Output of a DFT surrogate (not calculations)

We ran ML-r2SCAN+rVV10 on C19H20O4 [P1] and found that its formation energy from the elements is -0.19 eV atom⁻¹.
We ran ML-DD-RSH-CAM on yttrium substituting for zirconium (Y_Zr) in zinc zirconium nitride ZnZrN2 [P3m1] (remark: further charges may be stable) and found that its (-1/0) charge transition level above the VBM is 0.09 eV.
We ran ML-DFT (r2SCAN) on the AlN (0001)–HfRh interface and found that its γ_int is 1.75 J/m2.
We ran ML-r2SCAN with HSE06 band edges on lithium substituting for cadmium (Li_Cd) in Cd2OSe [I-42d] (in the growth that favours it most) (remark: further charges may be stable) and found that its formation energy for E_F in the middle of the band gap is 1.38 eV.
When amorphous Sb34Se66 is calculated with an ML model of a learned potential, the density ρ is 5.18 g/cm^3.
When AgY4Se2S [P2/m] is calculated with ML-DFT (r2SCAN), the K_0 is 76 GPa.
When europium substituting for zinc (Eu_Zn) in zinc metatitanate (ZnTiO3) [R-3] (in the growth that favours it most) is calculated with ML-r2SCAN with HSE06 band edges (remark: further charges may be stable), the formation energy for E_F in the middle of the band gap is 0.54 eV.
When MgZn2GeSbN5 [C2/m] is calculated with ML-r2SCAN, without spin-orbit coupling, over all directions, the electron effective mass is 0.206 m_0.
When In6TeO12 [R-3] is calculated with ML-DFT (r2SCAN) (remark: without LO-TO splitting), the highest Γ-point phonon frequency is 742 cm-1.
We ran ML-HSE06 + spin-orbit coupling on the junction between GaSb and InSb, (110) orientation, at the in-plane lattice constant of InSb (remark: this method failed a lab check) and found that its valence band discontinuity ΔE_v (positive if higher in GaSb) is 0.20 eV.
We ran ML-DFT (r2SCAN) on a largely disordered CaZr electrode on HfSiO4 (remark: a learned potential made the glass) and found that its unrelaxed work of adhesion is 3.31 J/m2.
We ran ML-r2SCAN+rVV10 on the indium gallium arsenide InGa2As3 [Cc] and found that its K_0 is 69 GPa.
We ran ML-DFT (r2SCAN) on a (010) slab of MoRh16Pt7 intermetallic [Cm] and found that its surface energy σ is 2.55 J/m2.
When Hf2Cu on diamond(110) is calculated with ML-r2SCAN with HSE06 band edges (remark: this method failed a lab check), the n-type Schottky barrier height is 4.36 eV.
When the iron gallium silicide Fe3Ga3Si4 [Im-3m] is calculated with ML-DFT (r2SCAN), the electrical resistivity at 300 K is 54 uOhm cm.
We ran ML-r2SCAN with HSE06 band edges on MoNi3 on 4H-SiC(0001) (remark: this method failed a lab check) and found that its n-type Schottky barrier height is 1.50 eV.
When Ba migration by the vacancy mechanism in Ba4AgGe [C2/c] (path: the easiest) is calculated with ML-r2SCAN on a learned potential's paths, the migration energy barrier is 0.39 eV.
We ran ML-r2SCAN+rVV10 on Cs3CaH5AuI [R3] and found that its electron effective mass is 0.83 m_0.
When a (0001) slab of Ba2Ca3InAl5 intermetallic [P-6m2] is calculated with ML-DFT (r2SCAN), the E_vac − E_F is 2.47 eV.
We ran ML-DFT (r2SCAN) on the cadmium cesium aluminum phosphide Cd2Cs2AlP3 [C2] and found that its ε_s is 13.9.
When the dysprosium titanium tin oxide Dy2TiSnO7 [C2/c] is calculated with ML-DFT (r2SCAN) (remark: 4f levels left out), the estimated E_gap is 3.57 eV.
We ran ML-r2SCAN+U on the lanthanum cobalt nickel oxide LaCo2Ni9O18 [P3] and found that its ω_p is 1.02 eV.
We ran ML-DFT (r2SCAN) on Rb2SbF8 [C2/m] and found that its formation energy from the elements is -2.57 eV atom⁻¹.
When a (210) slab of La2Li2O2TeSe [P4mm] is calculated with ML-DFT (r2SCAN), the surface energy σ is 0.68 J/m2.